crystal & functional & remark & result \\
\hline
WB$_{2}$/6H-SiC (0001) interface & ML-r2SCAN with HSE06 band edges & this method failed a lab check & E$_{c}$ − E$_{F}$ at the interface 0.69 eV \\
IrSn$_{2}$/β-Ga$_{2}$O$_{3}$ (100) interface & ML-r²SCAN & - & interface energy E$_{int}$ 1.31 J/m² \\